Surrogate-model predictions

With estimated r2SCAN+rVV10, we obtain for P6/mmm HfB2(11-20) on P41212 MgAs4(101) (remark: this method failed a lab check: work of separation) a W_sep of 1.9 J/m^2.

With estimated r2SCAN+rVV10, we obtain for the AlB2-type YbSi2(11-21)/cubic BaMoO3(100) interface a W_sep of 2 J/m^2.

With estimated r2SCAN+rVV10, we obtain for the cubic Fe4N(100)/cubic ZnGa2O4(100) interface (remark: this method failed a lab check: work of separation) a W_sep of 3.7 J/m^2.

Calculations on Cmc21 BaZnF4(110) on Fm-3m CaS(100) with estimated r2SCAN+rVV10 yield a W_sep of 0.8 J/m^2.

With estimated r2SCAN+rVV10, we obtain for the hexagonal Nb4AlC3(0001)/trigonal CaMg2As2(0001) interface (remark: this method failed a lab check: work of separation) a W_sep of 1.8 J/m^2.

Calculations on the monoclinic ZrS3(001)/cubic CuCl(110) interface with estimated r2SCAN+rVV10 yield a W_sep of 0.5 J/m^2.

Calculations on the cubic LaZn(110)/antiperovskite K3AuO(110) interface with estimated r2SCAN+rVV10 (remark: this method failed a lab check: work of separation) yield a W_sep of 1.3 J/m^2.

Calculations on the L12 NbIr3(100)/tetragonal BaTiO3(100) interface with estimated r2SCAN+rVV10 (remark: this method failed a lab check: work of separation) yield a W_sep of 3.7 J/m^2.